Surrogate-model predictions

When the Al–S complex (Al_In–S_O) in InGaZnO4 (IGZO) [P2/m] (ordered alloy) is calculated with estimated DFT-HSE06, the binding energy (neutral defects, isolated defects minus complex) is 0.2 eV.
When S on Sb's site next to interstitial N in zinc-blende GaSb [F-43m] is calculated with surrogate DFT-HSE06, the binding energy ((S_Sb–N_i)[0] formed from S_Sb[+] + N_i[-], isolated defects minus complex) is 0.95 eV.
We ran estimated DFT-HSE06 on the Te–Cu complex (Te_As–Cu_i) in cubic gallium arsenide and found that its binding energy (Fermi level at the valence band maximum, isolated defects minus complex) is -0.26 eV.
When the C–N complex (C_O–N_i) in theta-alumina [C2/m] is calculated with ML-DFT-HSE06, the binding energy (Fermi level in the middle of the gap, isolated defects minus complex) is 2.44 eV.
We ran surrogate DFT-HSE06 on C on N's site next to I on N's site in BN [F-43m] and found that its binding energy ((C_N–I_N)[+] formed from C_N[-] + I_N[2+], isolated defects minus complex) is 1.54 eV.
When migration of the C_O–V_O pair in Y3Al5O12 (YAG) [Ia-3d] (garnet, charge state 0) is calculated with ML-predicted DFT-r2SCAN, the migration barrier is 1.85 eV.
When Ba on Zr's site next to Be on Zr's site in monoclinic ZrO2 [P21/c] is calculated with surrogate DFT-HSE06, the binding energy ((Ba_Zr–Be_Zr)[4-] formed from Ba_Zr[2-] + Be_Zr[2-], isolated defects minus complex) is 0.28 eV.
We ran surrogate DFT-HSE06 on Cu on Si's site next to Y on Si's site in α-quartz SiO2 [P3221] and found that its binding energy ((Cu_Si–Y_Si)[4-] formed from Cu_Si[3-] + Y_Si[-], isolated defects minus complex) is -1.67 eV.
We ran ML-predicted DFT-r2SCAN on Fe_i diffusion in HfO2 (hafnium oxide) [Pca2_1] (polar orthorhombic, charge state 0) and found that its migration barrier is 1.43 eV.
We ran ML-DFT-HSE06 on interstitial Be next to interstitial Fe in tetragonal SrTiO3 [I4/mcm] and found that its binding energy (Fermi level in the middle of the gap, isolated defects minus complex) is -0.04 eV.
We ran estimated DFT-HSE06 on Se on C's site next to interstitial Fe in 4H-SiC [P63mc] and found that its binding energy ((Se_C–Fe_i)[0] formed from Se_C[0] + Fe_i[0], isolated defects minus complex) is 0.47 eV.
We ran surrogate DFT-HSE06 on an interstitial Cu atom neighboring an interstitial vanadium atom in α-gallium nitride and found that its binding energy ((Cu_i–vanadium_i)[+] formed from Cu_i[+] + vanadium_i[0], isolated defects minus complex) is 0.98 eV.
We ran ML-predicted DFT-HSE06 on the La–N complex (La_In–N_O) in cubic indium oxide and found that its binding energy ((La_In–N_O)[-] formed from La_In[0] + N_O[-], isolated defects minus complex) is -0.29 eV.
We ran ML-estimated DFT-HSE06 on the Si–Y complex (Si_Sn–Y_Sn) in rutile tin dioxide [P4_2/mnm] (remark: shallow levels aren't counted) and found that its charge-state transition level (+/2+) referenced to the VBM is 0.06 eV.
We ran ML-predicted DFT-r2SCAN on Sn_i diffusion in Si2N2O (disilicon dinitride oxide) [Cmc2_1] (orthorhombic, charge state +2) and found that its migration barrier is 0.96 eV.
We ran ML-estimated DFT-r2SCAN on Si migration by the vacancy mechanism in GaP [F-43m] (zinc-blende, on Ga's site, paired with a vacancy of Ga, charge -2) and found that its migration barrier is 2.55 eV.
When the Pd–Cr complex (Pd_Ge–Cr_i) in diamond-cubic germanium [Fd-3m] is calculated with estimated DFT-HSE06 (remark: shallow levels aren't counted), the charge-state transition level (0/+) referenced to the VBM is 0.1 eV.
We ran surrogate DFT-HSE06 on N on C's site next to interstitial Ni in C [Fd-3m] and found that its binding energy (neutral defects, isolated defects minus complex) is 2.05 eV.
When Mn_i diffusion in ordered Hf0.5Zr0.5O2 [Pc] (ordered ferroelectric, charge state +2) is calculated with surrogate DFT-r2SCAN, the migration barrier is 2.18 eV.
We ran ML-predicted DFT-HSE06 on the Al–Si complex (Al_Mo–Si_Mo) in 2H-molybdenum disulfide [P6_3/mmc] and found that its binding energy ((Al_Mo–Si_Mo)[-] formed from Al_Mo[-] + Si_Mo[0], isolated defects minus complex) is 0.39 eV.
We ran ML-predicted DFT-HSE06 on the vacancy–K complex (V_Al–K_i) in wurtzite aluminum nitride and found that its binding energy ((V_Al–K_i)[+] formed from V_Al[0] + K_i[+], isolated defects minus complex) is 1.63 eV.
We ran estimated DFT-HSE06 on the Al–Fe complex (Al_Ge–Fe_i) in rutile germanium dioxide (remark: shallow levels aren't counted) and found that its charge-state transition level (+/2+) referenced to the VBM is 1.29 eV.
When H migration by the interstitial mechanism in NiSi2 [Fm-3m] (fluorite-type) is calculated with ML-DFT-r2SCAN, the migration barrier is 0.64 eV.
When Ge on Zn's site next to Zr on Zn's site in wurtzite ZnO [P63mc] is calculated with estimated DFT-HSE06 (remark: shallow levels aren't counted), the charge-state transition level (+/2+) referenced to the VBM is 2.39 eV.
We ran surrogate DFT-HSE06 on the Sb–C complex (Sb_Cu–C_i) in cuprite cuprous oxide and found that its binding energy (Fermi level in the middle of the gap, isolated defects minus complex) is 1.7 eV.
When Fe on Al's site next to interstitial Fe in zinc-blende AlAs [F-43m] is calculated with ML-predicted DFT-HSE06, the binding energy (neutral defects, isolated defects minus complex) is 0.93 eV.
When the Li–Te complex (Li_Mg–Te_O) in rock-salt magnesium oxide is calculated with ML-estimated DFT-HSE06, the binding energy (Fermi level at the valence band maximum, isolated defects minus complex) is 3.33 eV.
We ran ML-estimated DFT-HSE06 on the Be–Zr complex (Be_Si–Zr_Si) in β-silicon nitride and found that its binding energy ((Be_Si–Zr_Si)[2-] formed from Be_Si[2-] + Zr_Si[0], isolated defects minus complex) is 0.35 eV.
We ran estimated DFT-HSE06 on the Co–Na complex (Co_i–Na_i) in diamond cubic silicon [Fd-3m] and found that its binding energy ((Co_i–Na_i)[+] formed from Co_i[0] + Na_i[+], isolated defects minus complex) is 0.11 eV.
We ran estimated DFT-HSE06 on interstitial C next to interstitial F in rutile TiO2 [P42/mnm] (remark: shallow levels aren't counted) and found that its charge-state transition level (0/+) referenced to the VBM is 2.42 eV.
When Nb on Y's site next to interstitial H in cubic Y2O3 [Ia-3] is calculated with ML-estimated DFT-HSE06, the binding energy ((Nb_Y–H_i)[0] formed from Nb_Y[+] + H_i[-], isolated defects minus complex) is 0.68 eV.
We ran ML-predicted DFT-HSE06 on Fe_i diffusion in Sc2O3 (scandium oxide) [Ia-3] (bixbyite, charge state +3) and found that its migration barrier is 1.55 eV.